Estimates for ideal, clean interfaces

We ran surrogate r2SCAN+rVV10 on an In (101) coating on lithium metasilicate-type Li2SiO3 (100) (remark: this method failed a lab check: a work of adhesion's change between two substrates) and found that its interfacial work of separation is 0.3 J/m2. When a film of Pm-3m TmMg (100) on Fd-3m SrPd2 (100) is calculated with surrogate r2SCAN+rVV10, the interfacial work of separation is 2.93 J/m2. We ran surrogate r2SCAN+rVV10 on P42/n Nb3Si(100) on Cmcm BaPd(111) and found that its interfacial work of separation is 2.06 J/m2. We ran surrogate r2SCAN+rVV10 on a Sn (100) coating on FeB-type TiSi (110) (remark: this method has passed no lab check, and failed one on pairs that react) and found that its interfacial work of separation is 1.59 J/m2. We ran surrogate r2SCAN+rVV10 on a film of Fm-3m TbAs (100) on F-43m InP (110) (remark: this method failed a lab check: work of separation) and found that its interfacial work of separation is 0.87 J/m2. When a film of R-3m RbErO2 (10-14) on Pnma Sn2S3 (101) is calculated with surrogate r2SCAN+rVV10, the interfacial work of separation is 0.4 J/m2. When a film of P4_2/mnm SnO2 (100) on Pm-3m KMgF3 (110) is calculated with surrogate r2SCAN+rVV10, the interfacial work of separation is 1.55 J/m2. We ran surrogate r2SCAN+rVV10 on a film of P2_13 PdGa (100) on Fm-3m PrH2 (111) and found that its interfacial work of separation is 1.76 J/m2.